Machine-learning estimates, not calculations

## Fm-3m Tl2PtCl6(110) on Pa-3 MgTe2(110)
surrogate r2SCAN+rVV10 results
work of separation: 0.46 J/m2

## CuAlO2(01-12) [R-3m] with a PbClF(001) [P4/nmm] overlayer
surrogate r2SCAN+rVV10 results
work of separation: 0.46 J/m2

## PdGa(100) [P2_13] with an Al(111) [Fm-3m] overlayer
surrogate r2SCAN+rVV10 results
work of separation: 2.25 J/m2

## CoSn(10-10) [P6/mmm] with a W(100) [Pm-3n] overlayer
surrogate r2SCAN+rVV10 results
work of separation: 4.53 J/m2

## Er(0001) [P6_3/mmc] with a Pt2B(0001) [P6_3/mmc] overlayer
surrogate r2SCAN+rVV10 results
work of separation: 4.59 J/m2

## 4H SiC(10-10) with an YbHg(111) [Pm-3m] overlayer
surrogate r2SCAN+rVV10 results
remark: this method failed a lab check: work of separation
work of separation: 2.4 J/m2

## I4/mmm TaNi2(110) on I4/mmm In(110)
surrogate r2SCAN+rVV10 results
work of separation: 2.56 J/m2

## MoN(10-10) [P6_3mc] with a Cr3C2(100) [Pnma] overlayer
surrogate r2SCAN+rVV10 results
work of separation: 4.64 J/m2

## I4/m Nb5Se4(110) on P21/c LaVO4(010)
surrogate r2SCAN+rVV10 results
remark: this method failed a lab check: work of separation
work of separation: 1 J/m2

## CuTe(001) [Pmmn] with a W(110) [Pm-3n] overlayer
surrogate r2SCAN+rVV10 results
work of separation: 2.07 J/m2

## Pm-3m VTc(110) on P42/mnm MgH2(110)
surrogate r2SCAN+rVV10 results
remark: this method failed a lab check: work of separation
work of separation: 2.18 J/m2

## AlInN2(100) [Pmc2_1] [wurtzite (11-20)] with a Cu(100) [Fm-3m] overlayer
surrogate r2SCAN+rVV10 results
remark: this method failed a lab check: work of separation
work of separation: 2.03 J/m2

## Sr2Ta2O7(010) [Cmcm] with a CaHCl(001) [P4/nmm] overlayer
surrogate r2SCAN+rVV10 results
work of separation: 0.5 J/m2

## I-42d CdGeAs2(101) on F-43m ZnTe(110)
surrogate r2SCAN+rVV10 results
work of separation: 0.49 J/m2

## Im-3m Ir3Ge7(100) on P4/nmm BiOF(001)
surrogate r2SCAN+rVV10 results
remark: this method failed a lab check: work of separation
work of separation: 0.47 J/m2

## Pd(001)/corundum-type In2O3(11−20) interface
surrogate r2SCAN+rVV10 results
remark: this method failed a lab check: a work of adhesion's change between two substrates
work of separation: 1.65 J/m2

## Ge4As2Te7(0001) [R-3m] with a V3Sn(100) [Pm-3n] overlayer
surrogate r2SCAN+rVV10 results
remark: this method failed a lab check: work of separation
work of separation: 2.21 J/m2

## BaO2(001) [I4/mmm] with a GeSb2Te4(0001) [R-3m] overlayer
surrogate r2SCAN+rVV10 results
work of separation: 0.31 J/m2

## PdTe2(0001) [P-3m1] with a Pd(110) [Fm-3m] overlayer
surrogate r2SCAN+rVV10 results
work of separation: 2.47 J/m2

## HfMo2(100) [Fd-3m] with a LaMg3(100) [Fm-3m] overlayer
surrogate r2SCAN+rVV10 results
work of separation: 3.47 J/m2

## Fm-3m Rh(100) on R-3m RbLuS2(10-11)
surrogate r2SCAN+rVV10 results
remark: this method failed a lab check: work of separation
work of separation: 1.48 J/m2

## Fm-3m Ag(111) on P63/mmc Mo2GaC(0001)
surrogate r2SCAN+rVV10 results
work of separation: 3.23 J/m2

## GaS(0001) [P6_3/mmc] with a CoSi(100) [P2_13] overlayer
surrogate r2SCAN+rVV10 results
remark: this method failed a lab check: work of separation
work of separation: 0.71 J/m2

## Pm-3m Fe4N(110) on Pnma YScO3(100)
surrogate r2SCAN+rVV10 results
remark: this method failed a lab check: work of separation
work of separation: 2.07 J/m2